Surrogate-model predictions

[estimated HSE06] ZnTe in F-43m, nearest-neighbour configuration of P substituting for Te and Ca on the Zn sublattice: energy gain upon Ca_Zn(0) + P_Te(-1) → Ca_Zn–P_Te(-1) = 0.25 eV
[surrogate HSE06] SiGe, ordered as zinc blende (the real alloy is random), S atom occupying a Si site paired with a H_i interstitial: binding energy with pair and constituents neutral = 1.41 eV
[ML-predicted HSE06] α-quartz SiO2, aluminum substituting for silicon paired with an O_i interstitial: stabilization energy of the pair in Al_Si(-1) + O_i(0) → Al_Si–O_i(-1) = 0.21 eV
[ML-estimated HSE06] α-Al2O3, Hf atom occupying an Al site beside Fe at an Al site: binding energy (positive if they attract) (Fe_Al(-1) + Hf_Al(0) → Fe_Al–Hf_Al(-1)) = 1.17 eV
[surrogate HSE06] CuAu-I ordered InGaAs2, Ag occupying one Ga site directly beside an extra H atom between lattice sites, an ordered alloy: binding energy (positive if they attract) (Ag_Ga(-1) + H_i(+1) → Ag_Ga–H_i(0)) = 0.74 eV
[surrogate HSE06] wurtzite GaN in P63mc, complex of Ti at a Ga site and an extra, interstitial H atom: binding energy in the neutral charge state = 1.69 eV
[surrogate HSE06] wurtzite AlN, complex of a phosphorus atom occupying a nitrogen site and a hydrogen interstitial: binding energy (positive if they attract) (P_N(0) + H_i(+1) → P_N–H_i(+1)) = 0.6 eV
[ML-predicted HSE06] rutile SnO2 in P42/mnm, Ga_Sn-Cl_i complex: binding energy of the pair in charge state +1 = 1.17 eV